Estimates, from a fitted model

# ML-estimated band gap energy [eV]; ML-estimated enthalpy of formation [eV per atom]; ML-estimated Debye temperature [K]; ML-estimated thermal conductivity k [W/(cm K)]; ML-estimated melting temperature T_m [K]
Ba<sub>3</sub>SmNb<sub>3</sub>O<sub>12</sub>: 4.03 -3.3 392 0.0100 1811
Cs<sub>2</sub>CoTe<sub>2</sub> (Ibam): 1.92 -0.8 113 0.0074 1008
Ag2GeAs2O9: 2.27 -1.2 337 0.0248 1055
La<sub>0.12</sub>Sm<sub>1.88</sub>Ti<sub>2</sub>S<sub>2</sub>O<sub>5</sub>: 1.91 -3.2 404 0.0260 1894
RbAs(IO<sub>3</sub>)<sub>4</sub>: 3.79 -0.68 220 0.0105 698
Tl<sub>1.7</sub>Ba<sub>0.3</sub>Hg<sub>3</sub>S<sub>4</sub>: 1.92 -0.40 131 0.00338 826
FeSe<sub>12</sub>: 1.43 -0.04 163 0.0128 536
Al<sub>0.94</sub>Sn<sub>0.06</sub>N: 5.15 -1.5 871 0.228 2408
In<sub>2</sub>Ag<sub>2</sub>SiS<sub>6</sub>: 2.41 -0.63 222 0.0072 1173
Mg<sub>2</sub>SmInSe<sub>5</sub>: 2.11 -1.4 240 0.0108 1384
BeSnN2: 2.64 -0.50 615 0.249 1764
Ce<sub>5</sub>Cs<sub>3</sub>Cd<sub>3</sub>S<sub>12</sub>: 2.62 -1.9 210 0.0111 1655
Sr<sub>2</sub>Mg(AlO<sub>3</sub>)<sub>2</sub>: 6.69 -3.3 526 0.0286 1920
Nd<sub>2</sub>MgOsO<sub>6</sub>: 0.59 -2.8 419 0.0315 1941
EuBiMo<sub>2</sub>O<sub>9</sub>: 3.06 -2.3 314 0.0185 1365
EuGdCuO3: 1.93 -2.8 318 0.0265 1780